Surrogate-model predictions

zircon (ZrSiO4), N_i-N_i complex
functional: estimated HSE
remark: shallow levels aren't counted
(3−/2−) defect level above the top of the valence band: 5.68 eV